A fitted model's guesses for possibly hypothetical materials (not first-principles results):

crystal, symmetry, system, method, remark, result
hexagonal ZnGa₂SSe₃, P6₃/m, -, ML-r²SCAN and r²SCAN+rVV10, -, static dielectric constant 9
triclinic AlGeBi, P1, -, ML-HSE06 with spin-orbit coupling, -, estimated band gap 0.0 eV
tetragonal Rb₂Mg₂BrCl₅, P4/mmm, -, ML-r²SCAN+rVV10, -, enthalpy of formation -2.2 eV per atom
NpTlInPbCl8, P21/m, -, ML-r²SCAN+rVV10, -, effective mass of a hole (m*_h) 1.9 m_e
hexagonal Y₄InIr₃, P6₃/mmc, -, ML-HSE, -, estimated band gap 0.0 eV
monoclinic Sr₇Cu₈MgO₁₆ (131) surface, C2/m, from the bulk band edges, ML-r²SCAN+U+rVV10, -, ionization energy 4.5 eV
monoclinic ZnMnSi₂O₆ (131̄) surface, C2/c, -, ML-r²SCAN+U, -, γ_surf 1.0 J m⁻²
YInO3/LaScO3 on CaZr0.5Ge0.5O3(001), -, -, an ML model of a dielectric-dependent hybrid + SOC, this method failed a lab check, valence-band edge of YInO₃ above that of LaScO₃ 0.2 eV
monoclinic Ni₂SnRuCl₁₂, Pc, -, ML-r²SCAN+U+rVV10, -, estimated band gap 0.6 eV
Y6CoBi2, R-3m, -, ML-HSE, -, estimated band gap 0.0 eV
orthorhombic Al₂SeO₆Co, Imma, -, ML-G0W0 with spin-orbit coupling, -, estimated band gap 4.2 eV
trigonal MnRhVO₆, P3̄1c, -, ML-r²SCAN, without LO-TO splitting, ω_max(Γ) 712 cm⁻¹
monoclinic La₃CuO₆ (111̄) surface, P2/m, -, ML-r²SCAN+rVV10, -, ionization energy 5.5 eV
junction between InₓGa₁₋ₓAs (x = 0.5625) and In₀.₃₁₂₅Al₀.₆₈₇₅As₀.₈₇₅P₀.₁₂₅ on a (001) InAs₀.₉₃₇₅Sb₀.₀₆₂₅ substrate, -, -, ML-HSE06 + SOC, this method failed a lab check, valence-band edge of In₀.₅₆₂₅Ga₀.₄₃₇₅As above that of In₀.₃₁₂₅Al₀.₆₈₇₅As₀.₈₇₅P₀.₁₂₅ 0.3 eV
"crystalline Hf₃WC₄ electrode on Al₂O₃, interfacial oxygen 4.5 nm⁻²", -, -, ML-r²SCAN, a learned potential made the glass, work of separation W_sep without relaxation 2.7 J m⁻²
Pb(001) on Mo2N(101) (anti-anatase structure), -, -, ML-r²SCAN+rVV10, this method failed a lab check, work of separation 1.7 J m⁻²